# Properties predicted by machine learning

ML-r2SCAN with HSE06 band edges run on ZrRu contact to InP (110) (remark: this method failed a lab check) finished: electron barrier = 0.3 eV